compound	symmetry	case	theory	remark	result
Ir2Ta	P6222, No. 180	neutral Ir-site vacancy, Ir-rich	ML-DFT (r2SCAN)	-	formation energy E_f 2.42 eV
NpOCl2	Imma, No. 74	-	ML-r2SCAN+rVV10	-	mh* 9.6 m₀
SnCuRu2	Fm-3m, No. 225	-	ML-DFT (PBEsol)	-	E_form 0.12 eV/atom
Zn3SO2	Cc, No. 9	antisite O on the Zn sublattice	ML-hybrid DFT (HSE06)	further charges may be stable	acceptor ionization energy (0/-) 1.72 eV
kesterite ZnCu2SiTe4	-	interstitial H atom	an ML model of the study of a defect (r2SCAN, against HSE06's band edges)	further charges may be stable	defect formation energy E_f (EF at midgap, most favorable chemical potentials) 1.55 eV
Bi3K2RbS6(10-12) slab	P-3m1, No. 164	-	ML-r2SCAN+rVV10	-	ionization potential 4.64 eV
ZrTi on amorphous ZrO2	-	-	ML-DFT (r2SCAN)	a learned potential made the glass; this method failed a lab check	effective metal work function 3.73 eV
Pt (001) on an OsB2 (210) substrate	-	-	ML-r2SCAN+rVV10	this method failed a lab check	work of separation (WoS) 4.08 J/m^2
SNb2As6O21	P21/c, No. 14	-	ML-r2SCAN+U	-	electron effective mass 2.25 m₀
Fe4Ba12Ge3Te6S6(01-15) slab	R-3m, No. 166	-	ML-DFT (r2SCAN)	-	E_surf 0.50 J/m^2
In (101) on a BaWO4 (101) substrate	-	-	ML-r2SCAN+rVV10	this method failed a lab check	work of separation (WoS) 0.40 J/m^2
LiBiSe2O8	P-4, No. 81	-	ML-DFT (r2SCAN)	-	E_form -1.11 eV/atom
Pd5Cu15Zn8Mg12	P2/m, No. 10	-	ML-DFT (r2SCAN)	-	E_form -0.24 eV/atom
lead sulfide	Pnma, No. 62	S-site vacancy, in the growth that favours it most	ML-r2SCAN+rVV10 with HSE06 band edges	further charges may be stable	formation energy (EF = Eg/2) 0.60 eV
Co6Nb2B	P-1, No. 2	-	ML-DFT (r2SCAN)	-	estimated E_gap 0.00 eV
CuS on a ZnO (0001) substrate	-	-	ML-DFT (r2SCAN)	-	interfacial energy 1.31 J/m^2